Estimates, from a fitted model

# ML-estimated Poisson's ratio; ML-estimated tensile modulus [GPa]; ML-estimated atomic volume [Å³]; ML-estimated bulk modulus [GPa]
HZr4CO4: 0.28 239 11.94 190
CuO6 [Pnma, #62]: 0.26 30.6 13.26 14.7
CoZnInSe3 [F-43m, #216]: 0.31 61 23.5 53
Cr1.8Fe0.2GeC: 0.27 230 11.27 180
CrNi0.96FeRh0.04: 0.30 198 11.81 161
MnH4C4N10: 0.31 30.9 11.42 23.4
Ta0.8Nb0.2: 0.35 168 18.03 191
Rh0.75Ir0.25: 0.26 419 13.82 289